Machine-learning estimates, not calculations

## monoclinic ZrO2 [P21/c], W_Zr substitution paired with a H_i interstitial
ML-HSE06 results
remark: shallow levels aren't counted
ε(+3/+2) − E_V: 2.82 eV

## zinc-blende GaAs, complex of substitutional silicon on the arsenic sublattice and tellurium in place of one arsenic atom
estimated HSE06 results
binding energy evaluated at the conduction band's bottom: 0.28 eV

## 3C-SiC, Pd on the Si sublattice and a vacancy left by a missing C atom on neighbouring sites
surrogate HSE06 results
energy gain upon Pd_Si(-1) + v_C(0) → Pd_Si–v_C(-1): 3.15 eV

## HfZrO4 [Pc], 1NN complex of C at a site normally held by O with Li on the Zr sublattice, an ordered alloy
ML-HSE06 results
remark: shallow levels aren't counted
+3/+1 level, VBM-referenced: 2.81 eV

## monoclinic HfO2, Lu on Hf's site next to Sn on Hf's site
ML-estimated HSE06 results
remark: shallow levels aren't counted
thermodynamic charge transition level (-1/-3) from the valence band: 4.73 eV

## C [Fd-3m], Ge on C's site next to interstitial vanadium (V, which isn't a vacancy)
ML-HSE06 results
remark: shallow levels aren't counted
transition level above valence band (+2/+1): 1.71 eV

## bixbyite Sc2O3, Hf on Sc's site next to interstitial H
ML-predicted HSE06 results
binding energy (positive if they attract) (Fermi level at the conduction band's bottom): -0.01 eV

## α-Al2O3 [R-3c], one Cu atom in an interstitial position in the first coordination shell of the Hf-on-Al substitution
ML-HSE06 results
remark: shallow levels aren't counted
ε(+1/0) referenced to the valence band edge: 6.1 eV

## bixbyite In2O3, calcium replacing an indium atom paired with a V_In vacancy
surrogate HSE06 results
remark: shallow levels aren't counted
transition level below conduction band (+2/+1): 2.22 eV

## zinc-blende GaSb, vacancy-mediated B_Ga (V_Ga partner) with charge -2
ML-estimated r2SCAN results
hopping barrier for long-range diffusion: 1.98 eV

## HfSiO4 [I41/amd], interstitially diffusing Mn with charge +2, zircon-type
ML-r2SCAN results
rate-limiting migration barrier: 0.37 eV

## wurtzite GaN, empty N lattice site with a single Ga interstitial as its nearest neighbour
ML-estimated HSE06 results
remark: shallow levels aren't counted
+4/+3 charge-state transition energy above the VBM: 0.87 eV